Estimated by a model fitted to DFT

When Pm-3m FeNi3(111) on P3121 AlAsO4(0001) is calculated with ML-estimated r2SCAN+rVV10 (remark: this method failed a lab check: work of separation), the work of separation is 1.44 J/m².
When the TmMg(100)/tetragonal BaTiO3(100) interface is calculated with ML-estimated r2SCAN+rVV10 (remark: this method failed a lab check: work of separation), the work of separation is 3.21 J/m².